crystal & space group & case & functional & formation energy E$_f$ [eV] \\
\hline
Cu$_9$Si$_7$Mn$_8$ & No. 225 & $\mathrm{V_{Si}}^{0}$ center, in the silicon-rich limit & ML-r2SCAN meta-GGA & 1.36 \\
TiNi$_2$Sb & No. 194 & $\mathrm{V_{Ni}}^{0}$ center, in the nickel-rich limit & ML-r2SCAN meta-GGA & 0.44 \\
SrCo3O7 & Pnma & neutral Sr vacancy, Sr-rich & ML-r²SCAN+U & 9.45 \\
CuTe$_5$ & No. 12 & $\mathrm{V_{Te}}^{0}$ center, in the tellurium-rich limit & ML-r2SCAN meta-GGA & 0.31 \\
Ti$_7$Ca$_2$O$_{16}$ & No. 148 & $\mathrm{V_{O}}^{0}$ center, in the oxygen-rich limit & ML-r2SCAN meta-GGA & 4.94 \\
AgCo & Pm-3m & neutral Co vacancy, Co-rich & ML-r2SCAN meta-GGA & 0.52 \\
V$_2$Sn$_3$O$_6$ & No. 139 & $\mathrm{v_{O}}^{0}$ center, in the oxygen-rich limit & ML-r²SCAN+rVV10 & 4.30 \\
Cu3SbS3 & P212121 & neutral S vacancy, S-rich & ML-r2SCAN meta-GGA & 1.97 \\
Li$_4$NaO$_8$ & No. 87 & $\mathrm{V_{O}}^{0}$ center, in the oxygen-rich limit & ML-r2SCAN meta-GGA & -0.10 \\
SrPdZn4 & Cmcm & neutral Zn vacancy, Zn-rich & ML-r2SCAN meta-GGA & 0.70 \\
CaY3O4 & P63/mmc & neutral O vacancy, O-rich & ML-r²SCAN+rVV10 & 6.56 \\
HgNa$_2$Ge$_2$S$_6$ & No. 9 & $\mathrm{V_{S}}^{0}$ center, in the sulfur-rich limit & ML-r²SCANh & 1.24 \\